Within ML-r2SCAN, BeMoNb$_2$ [P4/mmm] is found to have a unscreened plasma energy of free electrons of 4.86 eV. Within ML-r²SCAN+rVV10, Ga2Bi4SbAs [Pma2] is found to have a unscreened plasma energy of free electrons of 3.58 eV. Within ML-r2SCAN, Pd$_2$RhZn$_9$ [P$\bar{3}$m1] is found to have a unscreened plasma energy of free electrons of 6.85 eV. Bi$_2$Nb$_2$OSr [I4/mmm] was studied in ML-r2SCAN, where its unscreened plasma energy of free electrons equals 2.73 eV. Ag$_3$Ba$_2$Sn$_4$Zn [P$\bar{4}$m2] was studied in ML-r2SCAN, where its unscreened plasma energy of free electrons equals 4.57 eV. Ca$_2$In$_3$IrSn$_{10}$Zn [P4/mmm] was studied in ML-r2SCAN, where its unscreened plasma energy of free electrons equals 4.47 eV. Within ML-r2SCAN, HfTiZrRu [F-43m] is found to have a unscreened plasma energy of free electrons of 4.15 eV. Within ML-r2SCAN, Rh$_2$Sr$_3$V [P4mm] is found to have a unscreened plasma energy of free electrons of 2.28 eV. B$_3$Ca$_4$MgN$_6$ [Im$\bar{3}$m] was studied in ML-r2SCAN, where its unscreened plasma energy of free electrons equals 2.12 eV. Within ML-r2SCAN, InSr$_3$Zn [Cmcm] is found to have a unscreened plasma energy of free electrons of 2.96 eV. Au$_3$Ge$_5$Rh$_3$Sm$_4$Sn$_5$ [P1] was studied in ML-r2SCAN, where its unscreened plasma energy of free electrons equals 3.11 eV. AsLa$_6$P$_3$S$_2$ [C2/m] was studied in ML-r²SCAN+rVV10, where its unscreened plasma energy of free electrons equals 3.79 eV. CuLa$_3$Na$_3$Si$_2$ [P$\bar{6}$2m] was studied in ML-r2SCAN, where its unscreened plasma energy of free electrons equals 1.60 eV. Within ML-r2SCAN, TiYZn$_3$ [Cmcm] is found to have a unscreened plasma energy of free electrons of 3.22 eV. Ag$_5$O$_4$Sb [C2/m] was studied in ML-r2SCAN, where its unscreened plasma energy of free electrons equals 3.10 eV. Ga$_9$MgPtRh$_3$Ru$_2$ [P4/mmm] was studied in ML-r2SCAN, where its unscreened plasma energy of free electrons equals 4.11 eV.